Surrogate-model predictions

Within ML-predicted HSE06, Ga migration by the interstitial mechanism in Y2O3 (space group Ia-3) (bixbyite, charge -1) is found to have a diffusion barrier of 1.01 eV.
Within ML-predicted r2SCAN, interstitial Hf atoms with charge 0 in SnO (space group P4/nmm) (tetragonal) is found to have a kinetic barrier to long-range diffusion of 1.27 eV.
Fe interstitial in charge state +2 in garnet Y3Al5O12 was studied in ML-r2SCAN, where its hopping barrier for long-range diffusion equals 0.82 eV.
Within estimated HSE06, Au atom at an interstitial site, q = +3 in rhombohedral LaAlO3 is found to have a rate-limiting migration barrier of 2.22 eV.
The Y_B–V_B complex carrying total charge -1 in BAs (space group F-43m) (zinc-blende) was studied in ML-estimated r2SCAN, where its migration energy equals 3.85 eV.
Within estimated r2SCAN, migration of interstitial zirconium in CaF2 (space group Fm-3m) (fluorite-type, charge +2) is found to have a diffusion barrier of 2.24 eV.
I atom at an interstitial site, q = +1 in GaAs (zinc-blende) was studied in ML-HSE06, where its migration enthalpy equals 1.18 eV.
Within estimated r2SCAN, As-site I with an adjacent As vacancy carrying total charge +3 in AlAs (zinc-blende) is found to have a migration barrier of 2.58 eV.